Approximate values: calculated results with some random noise added.

The approximate HSE06 number for the trap level E_t − E_v (−/2−) of Ti on Al's site next to interstitial H in wurtzite AlN (P63mc) is 5.59 eV.
For vacancy-mediated fluorine diffusion on the oxygen sublattice in α-quartz GeO2 (charge state +1), approximate HSE06 gives the energy of the highest saddle point for an impurity jump as about 2.5 eV.
Turning to vacancy-mediated magnesium diffusion on the tantalum sublattice in bcc Ta, the approximate r2SCAN vacancy formation energy (E_vf) amounts to about 2.5 eV.
Modelling a carbon–fluorine defect pair (C_O–F_O) in monoclinic Ga2O3 (remark: the host may rearrange around C_O–F_O(+3)) with approximate HSE06, one finds that the metastable trap level E_t − E_v (3+/2+) is about 2.16 eV.
Within the approximate r²SCAN+rVV10 with HSE06 band edges approximation, the CBM of Mo0.5W0.5S2 relative to MoTe2 for a Mo0.5W0.5S2/MoTe2 heterobilayer takes the value about -0.17 eV.
For monoclinic ScAl3N4 (010) [wurtzite (11-20)] on Ruddlesden-Popper Ca3Ti2O7 (110), the VBM of ScAl3N4 relative to Ca3Ti2O7 at the approximate r²SCAN+rVV10 with HSE06 band edges level of theory is 1.31 eV.
Modelling Rh solute in Ti at 800 K with approximate r2SCAN, one finds that the grain boundary segregation free energy is about -0.4 eV.
For a fluorine–niobium defect pair (F_O–Nb_Zr) in baddeleyite (ZrO2), the trap depth E_c − E_t (+/0) expected from approximate HSE06 is about 1.08 eV.
For migration of the bromine interstitial in bulk 2H-MoS2 (charge state +1) (remark: The test that the top is a first-order saddle didn't settle), the approximate r2SCAN E_mig within the (0 0 1) plane is about 0.58 eV.
The approximate HSE06 value of the complex binding energy (positive means attraction) for As_N^{×} + Mn_Ga^{•} → (As_N–Mn_Ga)^{•} for an arsenic–manganese defect pair (As_N–Mn_Ga) in wurtzite GaN is about 1.4 eV.
Question: For I-4 ZnIn2Te4(100) on F-43m AlSb(100), what is the CBM of ZnIn2Te4 relative to AlSb in approximate r²SCAN+rVV10 with HSE06 band edges? Answer: -0.18 eV.
According to approximate HSE06, the complex binding energy (positive means attraction) for Fermi energy at mid-gap for a fluorine–fluorine defect pair (F_i–F_i) in zinc-blende SiGe (atomically ordered alloy) (remark: F_i–F_i(0) can rearrange into a lower defect; F_i can rearrange into a lower defect) equals about 0.60 eV.
The short answer is that the approximate LDA (VASP, on a learned potential's structure) per-defect segregation energy for the phosphorus-decorated Σ5(210) grain boundary of rhodium (solute in interstice 1, 2-fold supercell) is about -2.24 eV.
The CBM of SrTiO3 relative to AgInO2 that approximate r²SCAN+rVV10 with HSE06 band edges assigns to cubic SrTiO3 (110) on rhombohedral AgInO2 (01-12) is about 0.71 eV.
Within the approximate r²SCAN+rVV10 with HSE06 band edges approximation, the VBM of HfO2 relative to Bi2Se3 for cubic HfO2 (111) on rhombohedral Bi2Se3 (0001) takes the value -1.81 eV.
This section concerns a-Ti0.50Si0.50/Si interface model 1 with B_Si in plane 4 (site 1, 4 Si in the first shell), whose ΔE_seg (bulk reference) in approximate r²SCAN (Ansatz, unrelaxed) is -0.5 eV.
The predicted per-defect segregation energy for the C-doped W Σ5(100) twist GB (interstitial site 2), using approximate r²SCAN (Ansatz, on a learned potential's structure, mesh ang: 32), is about -3.7 eV.
[approximate r²SCAN+rVV10 with HSE06 band edges] The VBM of CdPSe3 relative to HfS2 for a HfS2/CdPSe3 heterobilayer (remark: this method failed a lab check: barrier for holes) is about 0.12 eV.
